NaLa2In9Co6 (P-1), (010) surface by ML-DFT (r2SCAN) → surface formation energy 0.9 J m-2
Ba4KAuO6 (110) surface (#63), from the bulk band edges by ML-hybrid DFT (HSE06) → ionisation energy 3.7 eV
Ba6IrPdAu2 (#146) by ML-DFT (r2SCAN) → B_0 23 GPa
CsRbInO4 (#15) by ML-DFT (r2SCAN) → electron effective mass m* 6 m₀
Ag3GaC (Cmcm), (131) surface by ML-DFT (PBEsol) → surface formation energy 0.9 J m-2
LaBe3CoAlO7 (#159) by ML-hybrid DFT (HSE06) → predicted VBM–CBM gap 4.3 eV
amorphous La71B29 oxynitride with 41% N by ML-r2SCAN with HSE06's shift (remark: a learned potential made the glass; this method failed a lab check) → predicted E_g (Tauc) 3.3 eV
amorphous Fe52Co34Sn14 by ML-DFT (r2SCAN) (remark: a learned potential made the glass) → ρ 8.2 g/cm³
Be19CrO20 (P-4m2) by ML-r2SCAN+U (remark: without LO-TO splitting) → highest optical phonon frequency at Γ 1030 cm⁻¹
rock-salt NdS(100)/orthorhombic Cs2S3(010) by ML-r2SCAN+rVV10 with HSE06 band edges (remark: this method failed a lab check; 4f levels left out) → electron Schottky barrier 0.2 eV
orthorhombic Ca3VN3(100) covered by ferroelectric orthorhombic HfO2(100), fit 2 by ML-r2SCAN+rVV10 with HSE06 band edges → ΔE_v (HfO2 relative to Ca3VN3) -4.3 eV
Mg4Se3S (#194), Fe_{Mg} by ML-DD-RSH-CAM (remark: further charges may be stable) → acceptor level (0/−) above E_v 3.2 eV
Y3Al4P2Pd4W (#113) by ML-DFT (r2SCAN) → B_0 125 GPa
In0.625Al0.375Sb–MgS heterointerface, strained to GaSb (110) by ML-HSE06 + spin-orbit coupling (remark: this method failed a lab check) → ΔE_c (MgS relative to In0.625Al0.375Sb) 0.0 eV
V(110)/LaAlO3(10−10) interface by ML-r2SCAN+rVV10 with HSE06 band edges → electron Schottky barrier 1.4 eV
amorphous (Bi2O3)0.66(Ta2O5)0.34 by ML-DFT (r2SCAN) (remark: a learned potential made the glass) → low-frequency dielectric constant 27